* GaMn4Pd [F-43m]: ML-r2SCAN Fermi-level spin polarization -3 %
* NiRhZn [C2/m]: ML-r2SCAN Fermi-level spin polarization -38 %